Q: What does ML-r2SCAN+D3 give for amorphous Ga11Ge11Se78 (remark: a learned potential made the glass)?
A: The estimated band gap (tail states excluded) is 1.49 eV.